ML-r2SCAN predicts that Fr/Mn site exchange in MnFr3H5 (I4/mcm) (charge: 0) has a site-exchange energy for two neighboring atoms of 2.46 eV.